Estimated by a model fitted to DFT

We ran estimated r2SCAN meta-GGA on phosphorus hopping between interstitial positions in SiC (F-43m) (3C, 1- charge state) and found that its migration barrier is 1.61 eV.